Neither calculated nor measured, every value below is a machine-learned model's estimate of what the named method would find. Some random noise has been added.

Note on a vacancy–Te defect pair (V_{La}–Te_{O}) in hexagonal lanthanum(III) oxide (P-3m1, #164): binding energy Eb for neutral defects (positive means attraction) with ML-predicted DFT-HSE06 is 1.9 eV.
The separation energy per unit area (after relaxation, impurity kept on the side that minimizes the energy) obtained with ML-predicted r2SCAN+rVV10 for tantalum (110) bonded to scheelite-type YLF (101) with B at an areal density of 12.0 nm^-2 in between (remark: this method failed a lab check: a work of adhesion's change between two substrates) is 0.65 J/m2.
The pair binding energy (neutral charge states, negative if unbound) that ML-predicted DFT-HSE06 assigns to a defect pair in 1L-WS2 with an added Al atom on top of the layer next to one Nb atom adsorbed on the sheet is 0.5 eV.
Applied to Ge on Ga's site next to Zr on Ga's site in zinc-blende GaAs (F-43m), ML-predicted DFT-HSE06 gives the binding energy (positive if they attract) (between neutral defects) as about -0.3 eV.
Modelling a F–vacancy defect pair (F_i–V_W) in 2H-tungsten(IV) selenide with ML-predicted DFT-HSE06, one finds that the E_bind (energy cost of separating the pair) for neutral pair from neutral constituents is 1.2 eV.
Next is tantalum incorporated on the indium sublattice complexed with interstitial carbon in zinc-blende InP, where ML-predicted DFT-HSE06 puts the binding energy Eb (positive = bound) for neutral pair from neutral constituents at 2.58 eV.
Here the E_bind (neutral defects, > 0 is attractive) for the Re-Ni pair (Re_Ge–Ni_Ge) in Ge is given by ML-predicted DFT-HSE06 as 0.88 eV.
Within the ML-predicted r2SCAN+rVV10 approximation, the impurity-modified work of separation for a layer of chromium (110) on a substrate of N-terminated antiperovskite-type Ti3AlN (001) with O at a coverage of 3/4 ML sandwiched between them (remark: this method has passed no lab check, and failed one on pairs that react) takes the value 2.2 J/m2.
